crystal; space group; functional; κL (avg., isotopically pure, 300 K, r2SCAN-BTE) [W/(m K)]
caesium fluorochromate; Cc; ML-DFT (r2SCAN); 0.59